monoclinic C$_{12}$H$_{6}$CdF$_{2}$N$_{2}$O$_{4}$ (space group C2/c) | ML-r2SCAN+rVV10 | electron effective mass m* 7 m_0
orthorhombic CsCuAl$_{2}$S$_{4}$ (cesium copper aluminum sulfide) (space group Ima2) | ML-r²SCAN | electron effective mass m* 0.4 m_0
orthorhombic Be1 N2 Si1 (space group Pna2$_{1}$) | ML-HSE06 with spin-orbit coupling where it matters, over all directions | electron effective mass m* 0.5 m_0
triclinic C$_{8}$H$_{8}$AgF$_{3}$N$_{4}$O$_{3}$S (space group P$\bar{1}$) | ML-r2SCAN+rVV10 | electron effective mass m* 6 m_0
monoclinic Al7 B1 N8 (space group Cm) | ML-r²SCAN | electron effective mass m* 0.5 m_0
Ba2PbPtO6 (space group P21/c) | ML-r²SCAN | electron effective mass m* 0.5 m_0
Cs2ScHCl6 (space group P-1) | ML-r2SCAN+rVV10 | electron effective mass m* 5 m_0
orthorhombic Mg1 O4 Te1 (space group Pbcn) | ML-r²SCAN | electron effective mass m* 0.4 m_0